Surrogate-model predictions for possibly hypothetical materials (not simulated directly).

At the ML-r2SCAN+rVV10 with HSE06 band edges level, P63mc AlN(10-10) on I-42d CuGaS2(101) shows a valence offset (film less substrate) of -1.6 eV.
According to ML-r2SCAN+rVV10 with HSE06 band edges, Fd-3m Ca2Ta2O7(100) on Pm-3m Mg3NF3(100) has a valence offset (film less substrate) of 0.6 eV.
According to ML-r2SCAN+rVV10 with HSE06 band edges, the Nb2O5(001)/BAs(110) heterojunction has a valence offset (film less substrate) of -3.5 eV.
According to ML-r2SCAN+rVV10 with HSE06 band edges, the trigonal SiO2(10-10)/Sr2Sn(100) heterojunction, fit 2 has a valence offset (film less substrate) of -5.1 eV.
At the ML-r2SCAN+rVV10 with HSE06 band edges level, the AlP(100)/BaTe(100) heterojunction shows a valence offset (film less substrate) of 0.0 eV.
According to ML-r2SCAN+rVV10 with HSE06 band edges, the AlSb(110)/InN(11-20) heterojunction has a valence offset (film less substrate) of 1.0 eV.
At the ML-r2SCAN+rVV10 with HSE06 band edges level, the AgIn5Se8(001)/TiO2(112) (I4_1/amd) heterojunction shows a valence offset (film less substrate) of 2.7 eV.
At the ML-r2SCAN+rVV10 with HSE06 band edges level, the Cu2HgSiTe4(110)/Ca4P2O(110) heterojunction shows a valence offset (film less substrate) of -0.1 eV.